Calculated results with some random noise added

{"compound": "monoclinic HfO2", "space_group": "P21/c", "system": "La on Hf's site next to Lu on Hf's site", "method": "approximate HSE06", "remark": "the host may rearrange around La_Hf–Lu_Hf(0)", "binding energy E_b (positive means attraction) for La(Hf)^0 + Lu(Hf)^0 -> (La(Hf)-Lu(Hf))^0 [eV]": 0.41}
{"compound": "m-zirconium(IV) oxide", "system": "Ta on the Zr site neighboring La on the Zr site", "method": "approximate HSE06", "binding energy E_b (positive means attraction) for La(Zr)^0 + Ta(Zr)^+ -> (La(Zr)-Ta(Zr))^+ [eV]": 0.56}